{"compound": "amorphous Al0.7Zr0.3O1N0.43 on monolayer MoS2", "method": "ML-r2SCAN with hybrid band edges", "remark": "a learned potential made the glass; this method failed a lab check", "electron injection barrier [eV]": 1.80}
{"compound": "MgIn2SnAs4", "space_group": "I-42m", "system": "Zn-for-Sn substitution", "method": "ML-r2SCAN+rVV10 with HSE06 band edges", "remark": "further charges may be stable", "acceptor level (-/0) above E_v [eV]": 0.04}
{"compound": "crystalline ZnV on amorphous Al2O3", "method": "ML-DFT (r2SCAN)", "remark": "a learned potential made the glass", "unrelaxed interfacial separation energy per unit area [J m⁻²]": 2.14}
{"compound": "SrCo2RhO5", "space_group": "Cmcm", "method": "ML-hybrid DFT (HSE06)", "predicted band gap [eV]": 1.21}
{"compound": "amorphous tellurium barium hafnium oxide (Te0.78Ba0.15Hf0.07O1.85)", "method": "ML-r2SCAN+rVV10", "remark": "a learned potential made the glass", "mass per unit volume [g/cc]": 5.68}
{"compound": "interface of GaAs1−xPx (x = 0.8125) with InxGa1−xP (x = 0.125), pseudomorphic on GaAs0.625P0.375(001)", "method": "ML-HSE06+SOC", "remark": "this method failed a lab check", "valence band offset (GaAs0.1875P0.8125 relative to In0.125Ga0.875P) [eV]": 0.11}
{"compound": "CdAl4Sb4S", "space_group": "R3m", "system": "temperature: 300", "method": "ML-r2SCAN+rVV10", "isotope-pure κ_ph at T = 300 K, averaged over directions (BTE, r2SCAN) [W m⁻¹ K⁻¹]": 13.2}
{"compound": "KP4O6I", "space_group": "P6/mmm", "method": "ML-r2SCAN+rVV10", "remark": "without LO-TO splitting", "maximum zone-center phonon frequency (no LO-TO splitting) [cm^-1]": 1101}
{"compound": "RaSr4Te5", "space_group": "C2/m", "method": "ML-r2SCAN+rVV10", "effective mass of holes [m_0]": 0.70}
{"compound": "GdSeAt", "space_group": "Ama2", "method": "ML-r2SCAN+rVV10", "average electron effective mass [m_0]": 4.1}
{"compound": "C7H3Cl2VO", "space_group": "P-1", "method": "ML-r2SCAN+rVV10", "effective mass of holes [m_0]": 12.7}
{"compound": "amorphous Zn70Sn24Al6 oxide", "method": "ML-DFT (r2SCAN)", "remark": "a learned potential made the glass", "static dielectric constant": 13.6}
{"compound": "SnO2", "space_group": "P42/mnm", "system": "Cl on O's site, in the growth that favours it most", "method": "ML-r2SCAN with HSE06 band edges", "remark": "further charges may be stable", "ΔH_f (E_F = E_VBM + E_g/2) [eV]": 1.35}
{"compound": "BaNaAl2AgWO8", "space_group": "I-4", "method": "ML-DFT (r2SCAN)", "static dielectric constant κ": 10.7}
{"compound": "AcMgAgP2", "space_group": "C2/m", "method": "ML-DFT (r2SCAN)", "static dielectric constant κ": 22.2}
{"compound": "CaVRh", "space_group": "P4/nmm", "method": "ML-DFT (r2SCAN)", "incompressibility [GPa]": 67}